compound; symmetry; functional; net moment [μB/atom]
U₁₀Ti₄Fe₆Si₂Sn₃; P4₂/mnm; ML-DFT (r2SCAN); 0.10